Ta₂Nb₃Tc₃B₁₅Os₂ (Cmcm) by ML-r2SCAN+rVV10 -> shear modulus 223 GPa